Machine-learning estimates, not calculations

surrogate r2SCAN+rVV10 predicts that a film of Cmcm HfSi2(010) on R-3m LiPb(10-11) has an interfacial work of separation of 2.32 J/m^2.